Surrogate-model predictions for materials that may not exist (not calculations)

We ran ML-r²SCAN+U+rVV10 on RbCaMnCl$_5$ (C2/c) and found that its m$_e$* is 0.79 m₀.
When ZrCr$_2$C$_3$O$_{14}$ (C2) is calculated with ML-r²SCAN+U, the m$_e$* is 12.9 m₀.
We ran ML-r²SCAN+rVV10 on Sr$_2$Se$_3$ (Cc) and found that its m$_e$* is 0.53 m₀.
When NaGdAs2O7 (Pmc21) is calculated with ML-r2SCAN meta-GGA, the m$_e$* is 0.53 m₀.
When La$_2$ZnO$_4$ (P4/nmm) is calculated with ML-r2SCAN meta-GGA, the m$_e$* is 0.56 m₀.
We ran ML-r²SCAN+U on Rb$_3$Zn$_2$CoF$_9$ (R$\bar{3}$m) and found that its m$_e$* is 14.0 m₀.
We ran ML-r²SCAN+rVV10 on Cd(NO$_3$)(OH)·H$_2$O (Pbca) and found that its m$_e$* is 6.3 m₀.
When Sr2BN2F (R-3m) is calculated with ML-r2SCAN meta-GGA, the m$_e$* is 0.45 m₀.
We ran ML-r2SCAN meta-GGA on Ca$_4$SnSe$_2$S$_3$ (R$\bar{3}$m) and found that its m$_e$* is 0.45 m₀.
When Ba5B4Se4S7 (C2) is calculated with ML-r²SCAN+rVV10, the m$_e$* is 1.45 m₀.
We ran ML-r2SCAN meta-GGA on La3NiAlO7 (P63) and found that its m$_e$* is 10.1 m₀.
When ordered Ba$_{0.375}$Sr$_{2.625}$AsP (P1) is calculated with ML-r²SCAN+rVV10, the m$_e$* is 0.52 m₀.
We ran ML-r2SCAN meta-GGA on Cs4Cd3F10 (I4/mmm) and found that its m$_e$* is 0.51 m₀.
We ran ML-r²SCAN+rVV10 on MgCaCdAsP (Cmc21) and found that its m$_e$* is 0.33 m₀.
When potassium strontium vanadate (KSrVO$_4$) (Pnma) is calculated with ML-r2SCAN meta-GGA, the m$_e$* is 5.9 m₀.
We ran ML-r²SCAN+U on BaInH$_5$ (C2/c) and found that its m$_e$* is 0.58 m₀.
When orthorhombic NaCo2O4 (Pmmn) is calculated with ML-r²SCAN+U, the m$_e$* is 3.6 m₀.
When Ra$_6$Na$_6$Sr$_3$Te$_5$O$_{19}$ (C2/c) is calculated with ML-r2SCAN meta-GGA, the m$_e$* is 1.26 m₀.
When ordered Ba$_3$Y$_2$Te$_{3.5}$S$_{3.5}$ (Cmc2$_1$) is calculated with ML-r²SCAN+rVV10, the m$_e$* is 0.44 m₀.
When BaCrThN4 (P21/m) is calculated with ML-r2SCAN meta-GGA, the m$_e$* is 1.88 m₀.
We ran ML-r²SCAN+rVV10 on HgCd2Se3 (P-6) and found that its m$_e$* is 0.070 m₀.
When C8H6Br2O4 (P21/c) is calculated with ML-r2SCAN meta-GGA, the m$_e$* is 4.2 m₀.
When ScFeO$_4$ (I4$_1$/amd) is calculated with ML-r²SCAN+U, the m$_e$* is 1.44 m₀.
When Rb$_3$Sr$_3$IO$_8$ (R$\bar{3}$m) is calculated with ML-r²SCAN+rVV10, the m$_e$* is 0.56 m₀.